Surrogate-model predictions

| crystal | space group | system | method | remark | result |
|---|---|---|---|---|---|
| bixbyite In2O3 | Ia-3 | complex of the Zn_In substitutional defect and S on the O sublattice at nearest-neighbour separation | estimated HSE06 | shallow levels aren't counted | transition level for +3/+1 relative to the VBM 1.42 eV |
| bulk 2H-WSe2 | - | complex of the Ti-on-W substitution and the Nb-on-W substitution at nearest-neighbour separation | estimated HSE06 | - | binding energy, neutral complex from neutral partners 0.06 eV |
| bulk 2H-MoS2 | - | Al_Mo-Y_Mo complex | estimated HSE06 | - | neutral complex dissociation energy 0.45 eV |
| CaF2 | Fm-3m | Al on Ca's site next to Br on F's site | ML-predicted HSE06 | - | binding energy in the neutral charge state 1.26 eV |
| periclase (MgO) | - | Sn occupying one Mg site as a nearest neighbour of Te on the O sublattice | ML-HSE06 | - | defect-pair binding energy for Sn_Mg(0) + Te_O(0) → Sn_Mg–Te_O(0) 0.6 eV |
| silicon | - | complex of an In atom occupying a Si site and Zn in place of one Si atom | ML-predicted HSE06 | shallow levels aren't counted | 0/-1 ionization level above the VBM 0.51 eV |
| zinc-blende ZnS | - | Te_S-F_i pair | estimated HSE06 | shallow levels aren't counted | transition level for +1/-1 relative to the VBM 0.83 eV |
| wurtzite AlN | - | nearest-neighbour pair of Mn occupying one Al site and Ta occupying one Al site | ML-predicted HSE06 | - | binding energy for E_F pinned at mid-gap 1.32 eV |
| α-quartz GeO2 | - | nearest-neighbor pair of Y replacing a Ge atom and In in place of one Ge atom | ML-HSE06 | - | binding energy (attraction positive) for In_Ge(0) + Y_Ge(+1) → In_Ge–Y_Ge(+1) 1.36 eV |
| alpha-quartz SiO2 | - | interstitial H next to interstitial K | ML-HSE06 | shallow levels aren't counted | transition level above valence band (+2/0) 3.71 eV |
| monoclinic ZrO2 | - | Ni_Zr-Sr_Zr complex | estimated HSE06 | shallow levels aren't counted | 0/-2 thermodynamic level (from VBM) 1.45 eV |
| CdTe | F-43m | Si migration by the vacancy mechanism, zinc-blende, on Te's site, paired with a vacancy of Te, charge +2 | ML-estimated HSE06 | - | migration barrier 1.1 eV |
| zinc-blende GaSb | - | 1NN complex of Mn at a site normally held by Ga with Cu on the Ga sublattice | ML-HSE06 | shallow levels aren't counted | transition level above valence band (-1/-2) 0.25 eV |
| β-Ga2O3 | C2/m | Mo on Ga's site next to Y on Ga's site | estimated HSE06 | shallow levels aren't counted | +3/+2 transition level relative to the CBM (downward) 2.83 eV |
| zinc-blende SiGe | - | Be_Ge substitutional defect in the first coordination shell of the V_Ge defect, an ordered alloy | ML-HSE06 | shallow levels aren't counted | transition level above valence band (-1/-2) 0.4 eV |
| hexagonal La2O3 | - | one Sn atom in place of a host La atom and substitutional N on the O site on neighbouring sites | estimated HSE06 | shallow levels aren't counted | position of the +4/+3 level above the VBM 1.7 eV |
| GaP | F-43m | F migration by the vacancy mechanism, zinc-blende, on P's site, paired with a vacancy of P, charge +3 | estimated HSE06 | - | activation energy for migration 2.52 eV |
| rhombohedral LaAlO3 | R-3c | single Al atom replacing O immediately neighbouring the Na-on-La substitution | estimated HSE06 | - | binding energy (positive if they attract) (between neutral defects) 6.94 eV |
| C | Fd-3m | Al_C-Li_i complex | estimated HSE06 | - | binding energy of the complex formed via Al_C(0) + Li_i(+1) → Al_C–Li_i(+1) 1.33 eV |
| cuprite Cu2O | - | Zr substituting for Cu next to Mg substituting for Cu | surrogate HSE06 | - | binding energy (positive if they attract) (Mg_Cu(0) + Zr_Cu(0) → Mg_Cu–Zr_Cu(0)) 0.83 eV |
| bixbyite Y2O3 | - | 1NN complex of Lu at a site normally held by Y with Na substituting for Y | ML-estimated HSE06 | shallow levels aren't counted | depth of the 0/-1 level below the CBM 4.61 eV |
| 3C-SiC | F-43m | P_Si-Ti_C complex | estimated HSE06 | shallow levels aren't counted | E(+2/+1) − E_VBM 0.31 eV |
| bulk hexagonal BN | - | nearest-neighbour configuration of P substituting for N and one C atom in place of a host B atom | ML-HSE06 | shallow levels aren't counted | 0/-1 level below the conduction band minimum 1.66 eV |
| Al2O3 | R-3c | substitutional Nb on the Al sublattice diffusing with a Al vacancy in the -1 charge state, corundum | ML-estimated r2SCAN | - | diffusion barrier 2.76 eV |
| 2H-WS2 | P63/mmc | nearest-neighbour pair of Li at a site normally held by W and the Sn-on-W substitution | ML-predicted HSE06 | - | reaction energy gain for Li_W(-1) + Sn_W(-1) → Li_W–Sn_W(-2) 0.52 eV |
| HfO2 | Pca21 | Re on the Hf sublattice in the first coordination shell of a single P atom replacing O | ML-estimated HSE06 | shallow levels aren't counted | (0/-1) level measured from the valence band maximum 4.21 eV |
| β-Si3N4 | - | nearest-neighbour pair of Na substituting for Si and one Si atom in place of a host N atom | estimated HSE06 | shallow levels aren't counted | ε(+2/+1) above the valence band maximum 1.18 eV |
| diamond-cubic Ge | Fd-3m | complex of Cl at a Ge site and substitutional Sb on the Ge sublattice | estimated HSE06 | shallow levels aren't counted | ε(+2/+1) above the valence band maximum 0.37 eV |
| bcc Ta | - | substitutional Mg on the Ta sublattice diffusing with a Ta vacancy | ML-predicted r2SCAN | - | migration barrier 0.77 eV |
| zinc-blende boron monoarsenide | - | interstitial vanadium atom complexed with an Ag dopant on a B site | ML-estimated HSE06 hybrid DFT | shallow levels aren't counted | transition level above valence band (+1/0) 0.29 eV |
| InGaZnO4 | P2/m | Hf_In-Ta_Ga complex, an ordered alloy | ML-HSE06 | - | binding energy (attraction positive) for Hf_In(+1) + Ta_Ga(+2) → Hf_In–Ta_Ga(+3) -0.3 eV |
| fluorite CeO2 | - | V_O defect and the C interstitial side by side | estimated HSE06 | - | energy released by the reaction v_O(+2) + C_i(0) → v_O–C_i(+2) 1.53 eV |